# Properties predicted by machine learning

TaAl3 on 3C-SiC(001)
functional: ML-r²SCAN with HSE06 band edges
remark: this method failed a lab check
n-type barrier height: 0.45 eV

Ru2Si on ZnO(10-10)
functional: ML-r²SCAN with HSE06 band edges
remark: this method failed a lab check
n-type barrier height: -0.12 eV